Surrogate-model predictions for possibly hypothetical materials (not first-principles results)

compound & symmetry & system & theory & VBM depth below vacuum [eV] \\
\hline
triclinic NaGa(CO$_{3}$)$_{2}$ & #2 & (101) facet, from the bulk band edges & ML-r2SCAN meta-GGA & 7.31 \\
orthorhombic Mg$_{2}$SiS$_{4}$ & #62 & (100) facet, from the bulk band edges & ML-r2SCAN meta-GGA & 7.18 \\